# Predictions of a model fitted to DFT for materials that may not exist (not simulated directly)

K2CdF8 in P4/mcc by ML-DFT (r2SCAN) => effective mass of electrons in the (001) plane 11.7 m_0
Sr2Cu2CeS5 in C2/m by ML-DFT (r2SCAN) => magnetic moment per atom 0.000 Bohr magnetons per atom